Approximate values from a learned model for materials that may not exist (not calculations):

1. monoclinic BaSnS2 in Pm, Sb_Sn center: ML-hybrid DFT (HSE06) (remark: further charges may be stable) transition level above valence band (+1/0) 1.02 eV
2. sodalite-type tetracalcium trialuminate, Si_Al center: ML-hybrid DFT (HSE06) (remark: further charges may be stable) transition level above valence band (+1/0) 5.59 eV
3. tetragonal Sr2AgLaO3S in P4/nmm, F_O center: ML-r2SCAN with HSE06 band edges (remark: further charges may be stable) transition level above valence band (+1/0) 2.74 eV
4. GaVO4 in Cmcm, interstitial V: ML-r2SCAN with HSE06 band edges (remark: further charges may be stable) transition level above valence band (+1/0) 3.87 eV
5. ZnGeO3 in R3c, interstitial O: ML-hybrid DFT (HSE06) (remark: further charges may be stable) transition level above valence band (+1/0) 0.89 eV
6. orthorhombic scandium(III) sulfide in Fddd, Ti_Sc center: ML-hybrid DFT (HSE06) (remark: further charges may be stable) transition level above valence band (+1/0) 1.36 eV
7. orthorhombic NaBaP3O9 in P212121, Cl_O center: ML-r2SCAN with HSE06 band edges (remark: further charges may be stable) transition level above valence band (+1/0) 4.37 eV
8. monoclinic BeSiAsP in Cc, Al_Be center: ML-r2SCAN with HSE06 band edges (remark: further charges may be stable) transition level above valence band (+1/0) 1.63 eV
9. orthorhombic RbCu2VS4 in Ama2, N_S center: ML-r2SCAN with HSE06 band edges (remark: further charges may be stable) transition level above valence band (+1/0) 0.23 eV
10. rhombohedral YNb3O6 in R-3c, Y_i center: ML-r2SCAN with HSE06 band edges (remark: further charges may be stable) transition level above valence band (+1/0) 1.44 eV
11. thoreaulite (SnTa2O6), W_Ta center: ML-hybrid DFT (HSE06) (remark: further charges may be stable) transition level above valence band (+1/0) 1.81 eV
12. CaY6V4O20 in P-1, N on O's site: ML-r2SCAN with HSE06 band edges (remark: further charges may be stable) transition level above valence band (+1/0) 1.79 eV
13. rhombohedral molybdenum diselenide in R3m, F_Se center: ML-r2SCAN+rVV10 with HSE06 band edges (remark: further charges may be stable) transition level above valence band (+1/0) 0.67 eV
14. GeV4S8 in I-4m2, V on Ge's site: ML-r2SCAN+rVV10 with HSE06 band edges (remark: further charges may be stable) transition level above valence band (+1/0) 0.42 eV
15. orthorhombic nickel metavanadate in Pbcn, Vac_V center: ML-r2SCAN with HSE06 band edges (remark: further charges may be stable) transition level above valence band (+1/0) 0.70 eV
16. hexagonal Sr3Ta6Si4O26 in P-62m, La_Sr center: ML-hybrid DFT (HSE06) (remark: further charges may be stable) transition level above valence band (+1/0) 4.75 eV